Estimates from a network trained on simulations for materials that may not exist (not first-principles results).

## AgCdGaSe$_{3}$(101) surface in C222$_{1}$
ML-r2SCAN+rVV10 results
ionization energy: 5.85 eV